Approximate values from a learned model for possibly hypothetical materials:

PdPt3Co2 (Pmc21, orthorhombic) by ML-DFT-r2SCAN -> plasma frequency ω_p 4.85 eV